Rough figures, taken from calculations and perturbed at random

low quartz (SiO₂), Sn_Si–Al_Si center by approximate HSE06 -> complex binding energy (Al_Si⁺ + Sn_Si⁰ ⇌ (Al_Si–Sn_Si)⁺, energy cost of separating the pair) -0.25 eV
diamond cubic Si (space group Fd-3m), C on Si's site next to interstitial H by approximate HSE06 -> complex binding energy (C_Si⁰ + Hᵢ⁰ ⇌ (C_Si–Hᵢ)⁰, energy cost of separating the pair) 1.31 eV